Estimates for ideal, clean interfaces

Pt3Si(11-1)/NbRh3(110)
functional: estimated r2SCAN+rVV10
ideal work of separation: 4.41 J/m^2

P42/mnm SnO2(110) on I41/a HfGeO4(112)
functional: estimated r2SCAN+rVV10
ideal work of separation: 1.89 J/m^2

P21212 Pd7Se4(100) on P4/nmm HfSiS(001)
functional: estimated r2SCAN+rVV10
ideal work of separation: 1.07 J/m^2

Mo(110) on TiSi2(010) (C54 structure)
functional: estimated r2SCAN+rVV10
remark: this method has passed no lab check, and failed one on pairs that react
ideal work of separation: 4.23 J/m^2